These calculated values have been blurred a little, so none is exact

| compound | symmetry | case | method | remark | result |
|---|---|---|---|---|---|
| wurtzite ZnO | P63mc | Ag_Zn-Cl_O pair | approximate HSE06 | - | transition level above valence band (+1/0) 0.35 eV |
| zinc-blende GaAs | - | As_Ga-Te_As pair | approximate HSE06 | at or just beyond a band edge in HSE06 | (+2/+1) level measured from the valence band maximum -0.11 eV |
| wurtzite GaN | P63mc | complex of C on the Ga sublattice and S occupying one N site at nearest-neighbour separation | approximate HSE06 | - | transition level above valence band (+2/+1) 2.33 eV |
| monoclinic HfO2 | P21/c | nitrogen in place of one oxygen atom | approximate HSE06 | N_O(+5) may not be converged | transition level above valence band (+5/+4) 0.27 eV |
| zinc-blende AlAs | - | Si atom occupying an Al site paired with an Al vacancy | approximate HSE06 | Si_Al–v_Al can rearrange into a lower defect | 0/-1 charge-state transition energy above the VBM 0.51 eV |
| monoclinic Ga2O3 | - | C replacing an O atom | approximate HSE06 | - | ε(-1/-2) referenced to the valence band edge 3.81 eV |
| α-quartz SiO2 | P3221 | Ga occupying one Si site directly beside interstitial K | approximate HSE06 | the host may rearrange around Ga_Si–K_i(-2); some electrons of Ga_Si–K_i(-2) may be the host's own | thermodynamic charge transition level (0/-2) from the valence band 7.42 eV |
| zinc-blende GaSb | - | 1NN complex of Ga occupying one Sb site with a single Ga atom replacing Sb | approximate HSE06 | at or just beyond a band edge in HSE06 | ε(-3/-4) above the valence band maximum 0.9 eV |
| baddeleyite (ZrO2) | - | nearest-neighbour configuration of substitutional Si on the Zr site and Ga substituting for Zr | approximate HSE06 | some electrons of Ga_Zr–Si_Zr(-3) may be the host's own; the host may rearrange around Ga_Zr–Si_Zr(-3) | -1/-3 level, VBM-referenced 4.76 eV |
| α-Al2O3 | - | nearest-neighbour configuration of the V_O defect and Cl substituting for O | approximate HSE06 | - | transition level for +1/0 relative to the VBM 6.45 eV |
| 4H-SiC | - | Si_C-O_i complex | approximate HSE06 | the host may rearrange around Si_C–O_i(+4); Si_C–O_i(+4) may not be converged | (+4/+2) level measured from the valence band maximum 0.89 eV |